According to ML-HSE06 + SOC, the junction between In0.125Ga0.875As0.1875Sb0.8125 and GaAs, (001) orientation, at the in-plane lattice constant of InAs (remark: this method failed a lab check) has a hole barrier from the first layer into the second of 0.2 eV.
According to ML-DFT-r2SCAN, the (11-3) facet of monoclinic SrNi3P2 (strontium nickel phosphide) (space group C2/m) has a work function of 3.7 eV.
At the ML-r2SCAN+U level, trigonal CaMgO16V6Zn3 (space group P3m1) (remark: without LO-TO splitting) shows a highest zone-center phonon of 768 cm-1.
At the ML-r2SCAN+rVV10 with HSE06 band edges level, monoclinic ZrTe3(001) on cubic BaSnO3(100) (remark: this method failed a lab check) shows an electron barrier of 1.2 eV.
According to ML-r2SCAN+rVV10 with HSE06 band edges, rock-salt InTe(110) on monoclinic AlGa3N4(010) [wurtzite (11-20)] (remark: this method failed a lab check) has an electron barrier of 1.5 eV.
At the ML-DFT-r2SCAN level, LaYCo3 (space group Cmcm) shows a formation energy of 0.0 eV/atom.
At the ML-DFT-r2SCAN level, Si0.47Al0.3Sc0.17Mg0.06O1.198N0.338 glass (remark: a learned potential made the glass) shows a predicted gap with tail states of 3.3 eV.
According to ML-DFT-r2SCAN, AcZr3F15 (space group R3m) (remark: without LO-TO splitting) has a highest zone-center phonon of 632 cm-1.